Machine-learning estimates, not calculations

tetragonal TiAlN₂(001) [rock salt (100)]/orthorhombic SrHfO₃(101) | ML-r²SCAN+rVV10 (remark: this method failed a lab check: work of separation) | W_sep: 2.91 J/m^2
body-centered cubic Li(110)/monoclinic ScNbO₄(110) | ML-r²SCAN+rVV10 (remark: this method failed a lab check: work of separation) | W_sep: 1.62 J/m^2